Machine-learning estimates, not calculations

We ran ML-predicted r2SCAN on O migration by the interstitial mechanism in AlAs (space group F-43m) (zinc-blende, charge 0) and found that its migration barrier is 2.06 eV.